tetragonal ZrSc2BC3 in I4/mmm | ML-r2SCAN, quasi-harmonic to first order | mean linear thermal expansion coefficient at 300 K from r2SCAN: 6.6 ×10⁻⁶ K⁻¹
BaYAgTe3 in Cmcm, temperature: 300 | ML-r2SCAN | lattice contribution to the thermal conductivity at 300 K (directional average, single isotope per element, r2SCAN + BTE): 1.23 W m⁻¹ K⁻¹